Q: What does ML-DFT (r2SCAN) give for Pd5MgYAs2 [P4/mmm]?
A: The bulk modulus B is 129 GPa.

Q: What does ML-DFT (r2SCAN) give for Ti6TlTe8 [P-3]?
A: The bulk modulus B is 50 GPa.